Rough figures, taken from calculations and perturbed at random

o-HfO2 in Pca2_1, orthorhombic, silicon dopant on a hafnium site (Si(Hf)) by approximate DFT-HSE06 -> Ec − ε(0/-) 1.72 eV